Estimates for ideal, clean interfaces

When BaPd (010) on top of MgTa$_{2}$O$_{6}$ (100) is calculated with ML-predicted r2SCAN+rVV10 (remark: this method failed a lab check: work of separation), the ideal work of separation is 1 J/m2.
We ran ML-predicted r2SCAN+rVV10 on Pcca BiGaO3(010) on Pmc21 AlGaN2(100) [wurtzite (11-20)] and found that its ideal work of separation is 1.53 J/m2.
When Cr (110) on top of SnTe (100) is calculated with ML-predicted r2SCAN+rVV10 (remark: this method failed a lab check: work of separation), the ideal work of separation is 2.34 J/m2.
We ran ML-predicted r2SCAN+rVV10 on P63/mmc Be(0001) on Fm-3m LaH2(110) and found that its ideal work of separation is 1.74 J/m2.
We ran ML-predicted r2SCAN+rVV10 on Ta$_{2}$Ni (211) on top of Rh$_{2}$P (111) and found that its ideal work of separation is 4.61 J/m2.
When Ag$_{2}$GeS$_{3}$ (100) on top of GaSb (110) is calculated with ML-predicted r2SCAN+rVV10, the ideal work of separation is 0.26 J/m2.
When CoPt (001) on top of CuGaSe$_{2}$ (103) is calculated with ML-predicted r2SCAN+rVV10 (remark: this method failed a lab check: work of separation), the ideal work of separation is 2.68 J/m2.
We ran ML-predicted r2SCAN+rVV10 on KO (111) on top of ZnPtF$_{6}$ (01$\bar{1}$2) and found that its ideal work of separation is 1.08 J/m2.
We ran ML-predicted r2SCAN+rVV10 on BaSrTi$_{2}$O$_{6}$ (100) [perovskite (110)] on top of ilmenite-type CaSnO$_{3}$ (10$\bar{1}$4) and found that its ideal work of separation is 1.66 J/m2.
We ran ML-predicted r2SCAN+rVV10 on TiAl$_{3}$ (101) on top of ZnO (10$\bar{1}$0) (remark: this method failed a lab check: work of separation) and found that its ideal work of separation is 2.12 J/m2.
When P63mc InN(11-20) on I4/mmm Ba2SnO4(001) is calculated with ML-predicted r2SCAN+rVV10, the ideal work of separation is 1.59 J/m2.
We ran ML-predicted r2SCAN+rVV10 on LaRh$_{2}$ (111) on top of ThO$_{2}$ (111) (remark: this method failed a lab check: work of separation) and found that its ideal work of separation is 1.21 J/m2.
We ran ML-predicted r2SCAN+rVV10 on I4/mcm Mo5Si3(100) on I4/mcm CuAl2(101) and found that its ideal work of separation is 3.82 J/m2.
When Mg (0001) on top of NbAs$_{2}$ (001) is calculated with ML-predicted r2SCAN+rVV10, the ideal work of separation is 1.91 J/m2.
When P4/nmm LaCuOSe(100) on Pm-3m BaZrO3(110) is calculated with ML-predicted r2SCAN+rVV10, the ideal work of separation is 0.97 J/m2.
We ran ML-predicted r2SCAN+rVV10 on PdGe (101) on top of Ta (110) and found that its ideal work of separation is 4.01 J/m2.